# Neural-network predictions for known or invented materials (not simulated directly)

In2Ag2Te3SeO16 (space group C2/m)
functional: ML-r²SCAN
vibrational free energy (100 K): 63.8 meV/atom

LaAuIn$_2$ (space group #139)
functional: ML-r²SCAN
interband ε2 (1 eV): 60

Lu3VB3AsSe8O6 (space group I-4m2)
functional: ML-r2SCAN shifted to the HSE06 gap
onset of direct absorption at 1 per μm: 1.67 eV

Ho$_2$V$_3$Ge$_4$ (space group #14)
functional: ML-r²SCAN
least unscreened plasma energy over polarisations: 1.62 eV